Approximate values from a learned model for known or invented materials (not calculations)

Crystal & Space group & Theory & ħω_p (intraband, unscreened) [eV] \\
\hline
Ba2N4Ti & I4/mmm, #139 & ML-r2SCAN & 2.13 \\